# Predictions of a model fitted to DFT for known or invented materials (not simulated directly)

| crystal | space group | functional | hydrostatic bulk modulus [GPa] |
|---|---|---|---|
| Fr$_{2}$Cs$_{3}$Li$_{5}$Cr$_{5}$O$_{20}$ | No. 4 | ML-r2SCAN meta-GGA | 24 |
| Zr2CoRh | Pmc21 | ML-r2SCAN meta-GGA | 147 |
| Mn$_{3}$FeTeO | No. 123 | ML-r2SCAN meta-GGA | 60 |
| Tm$_{2}$Au$_{5}$Ge$_{2}$ | No. 123 | ML-r2SCAN meta-GGA | 115 |
| CaTiZn2Al | Imm2 | ML-r2SCAN meta-GGA | 68 |
| CaScNi$_{4}$O$_{8}$ | No. 160 | ML-r2SCAN meta-GGA | 158 |
| VIrGa | No. 189 | ML-r2SCAN meta-GGA | 209 |
| Co$_{3}$FeO$_{6}$ | No. 148 | ML-r2SCAN meta-GGA | 232 |